Estimates, from a fitted model

For each compound: ML-estimated band-gap energy [electron-volts]; ML-estimated Debye temperature [kelvins]; ML-estimated highest phonon frequency [cm⁻¹]; ML-estimated rigidity modulus [GPa]; ML-estimated bulk modulus [gigapascals]
C2/c Zn₃H₂₀I₄C₄N₂O₁₂: 4.4 224 3443 7.7 15.6
Ga2Se2.1S0.9: 2.5 255 365 23 43.9
Na₀.₈K₀.₂IO₃: 4.3 261 778 17 30.4
LaMnP₀.₉As₀.₁O: 1.0 296 474 34 79
RbGe₅BO₁₂: 4.8 430 1180 41 83
Nb₂SbSe₁₀: 1.2 173 328 12 19.3
SnLi₂TeS₆: 2.0 258 415 17 28.9
BiMn₀.₉Mg₀.₁VO₅: 1.8 319 889 32 56